Estimates, from a fitted model

ML-estimated C44 [GPa]:
Mo3Sb5.7Te1.3 is 73
Zn<sub>0.74</sub>Fe<sub>0.171</sub>In<sub>0.009</sub>Mg<sub>0.08</sub>Al<sub>1.99</sub>O<sub>4</sub> is 141
InHfS4 is 16.5
La<sub>2</sub>Ti<sub>3</sub>CoTeO<sub>9</sub> is 45.5
CsNi0.3Al0.2Zn0.4Cu0.1O2 is 16.6
Sm<sub>2</sub>Ti<sub>2</sub>S<sub>7</sub> is 42.4
Pr<sub>9</sub>Ga<sub>4</sub> is 23.6
TaFeV is 79
Mn3GaAgO8 is 29.4
Dy<sub>7</sub>PbCo<sub>4</sub>Ge<sub>12</sub> (P4/m, No. 83) is 52
Fe<sub>3</sub>Ge<sub>2</sub> (P4/mbm, No. 127) is 46.0
Sr(HO)<sub>2</sub> is 12.0
Pt<sub>3</sub>Ge is 67
CoBrF is 7.9
InAu<sub>2</sub>Al<sub>2</sub> is 41.4
Mo5GeSi2 is 112